Crystal  Symmetry  Case  Functional  Result
Ba5Zn4Co4Ge6B4  C2/m  -  ML-r²SCAN  plasma frequency 1.95 eV
CaCr3As3O13  No. 4  -  ML-r2SCAN+U and HSE06  static dielectric constant 9.9
Pr2Y2Te2CI4  No. 1  -  ML-r2SCAN+rVV10  rigidity modulus 12.4 GPa
Ag2HgSiTe4  I-42m  (102) surface  ML-r²SCAN  surface energy γ 0.26 J m-2